Rough figures, taken from calculations and perturbed at random.

The table lists the approximate r2SCAN meta-GGA lowest energy found relative to the nearest pair (charge -4, 4.5 Å apart) for the (Be(Ga)–V(Ga)) defect complex in wurtzite gallium nitride (P6₃mc) (remark: Be_Ga–v_Ga(-4) may not be converged; Be_Ga–v_Ga can rearrange into a lower defect) as about -0.42 eV.
Q: What is the approximate r2SCAN meta-GGA lowest energy found relative to the nearest pair (charge 0, 4.61 Å apart) for O on S's site next to W on Mo's site in 2H-MoS2 (P63/mmc)? A: 0.26 eV.
The lowest energy found relative to the nearest pair (charge -2, 5.45 Å apart) that approximate r2SCAN meta-GGA assigns to the (Al(Si)–Al(Si)) defect complex in diamond cubic silicon (Fd-3m) is about -0.73 eV.
We report the approximate r2SCAN meta-GGA lowest energy found relative to the nearest pair (charge +2, 4.68 Å apart) for the (Ga(Zn)–Ga(Zn)) defect complex in InGaZnO₄ (IGZO) (P2/m, ordered alloy phase) as about 0.1 eV.
For reference, the approximate r2SCAN meta-GGA lowest energy found relative to the nearest pair (charge -1, 4.77 Å apart) for the (N(S)–Se(S)) defect complex in 2H-molybdenum disulfide (P6₃/mmc) (remark: N_S–Se_S(-1) has its parts in two layers) is about -0.1 eV.
Approximate r2SCAN meta-GGA predicts the lowest energy found relative to the nearest pair (charge -2, 4.37 Å apart) for Be on Al's site next to C on N's site in wurtzite AlN (P63mc) to be about -0.55 eV.
In the approximate r2SCAN meta-GGA description of the (C(Si)–N(O)) defect complex in alpha-quartz silica (P3₂21), the lowest energy found relative to the nearest pair (charge -1, 3.62 Å apart) is 0.81 eV.
Estimated lowest energy found relative to the nearest pair (charge +1, 4.0 Å apart) for the (B(Si)–V(O)) defect complex in Si₂N₂O (disilicon dinitride oxide) (Cmc2₁) (approximate r2SCAN meta-GGA): 2.64 eV.
The approximate r2SCAN meta-GGA lowest energy found relative to the nearest pair (charge -2, 3.84 Å apart) for C on O's site next to Sn on Hf's site in monoclinic HfO2 (P21/c) is about 0.61 eV.
The predicted lowest energy found relative to the nearest pair (charge 0, 3.23 Å apart) for the (Cd(Ga)–S(N)) defect complex in wurtzite gallium nitride, using approximate r2SCAN meta-GGA, is 0.00 eV.
System: the (N(O)–Y(La)) defect complex in A-lanthanum oxide; functional: approximate r2SCAN meta-GGA; lowest energy found relative to the nearest pair (charge -1, 5.15 Å apart): about 0.00 eV.
If approximate r2SCAN meta-GGA is used for the (Sn(In)–V(O)) defect complex in bixbyite indium oxide (Ia-3), the resulting lowest energy found relative to the nearest pair (charge +3, 4.34 Å apart) is -0.26 eV.
